Formula & Space group & System & Functional & Surface energy [J/m²] \\
\hline
Ta₃IrLa₂O₁₂ & P3̄1m, No. 162 & (0001) surface & ML-r²SCAN & 1.08 \\
K4AgSb2Cl12 & P4/mmm & (101) surface & ML-r²SCAN & 0.13 \\
Ga₇Co₂Cu & Pmmm, No. 47 & (010) surface & ML-r²SCAN & 1.19 \\
SrCs₂I₄ & I4/mmm, No. 139 & (001) surface & ML-r2SCAN+D4 & 0.10 \\
Mn₂Sr₂PSbH₂ & P4mm, No. 99 & (100) surface & ML-r²SCAN & 0.94 \\
Fe₂Ni₃Sn₃As₂Pt₅ & P3̄1m, No. 162 & (101̄1) surface & ML-r²SCAN & 1.05 \\
BOCl & P-3m1 & (0001) surface & ML-r2SCAN+D4 & 0.06 \\
Sc₃TeS & P2₁/m, No. 11 & (001) surface & ML-r²SCAN & 0.84 \\